Predictions of a model fitted to DFT (not calculations):

Calculations on Mg₅Ni₂Sn in I4/mcm, tetragonal with ML-DFT-r2SCAN yield an intraband plasma frequency of 4.1 eV.

Calculations on Ni₄PtAl in C2/m, monoclinic with ML-DFT-r2SCAN yield an intraband plasma frequency of 4.7 eV.

With ML-DFT-r2SCAN, we obtain for Ta₂Ti₄Al₆Si₃C₃ in Imma, orthorhombic an intraband plasma frequency of 2.8 eV.

Calculations on Ti4RuAu3 in R-3m with an ML model of the bands' velocities (r²SCAN, with PBEsol's spin-orbit correction) yield a ħω_p (r²SCAN) of 3.2 eV.

With ML-DFT-r2SCAN, we obtain for Ni₁₄CuAl in Amm2, orthorhombic an intraband plasma frequency of 4.9 eV.

Calculations on Ag₇Ga in Fm3̄m, cubic with ML-DFT-r2SCAN yield an intraband plasma frequency of 7.2 eV.

Calculations on Th4Np4ZnCdTe6 in R32 with ML-r²SCAN+rVV10 yield an intraband plasma frequency of 2.2 eV.

With ML-DFT-r2SCAN, we obtain for Ni3CuSe4 in P-43m an intraband plasma frequency of 3.0 eV.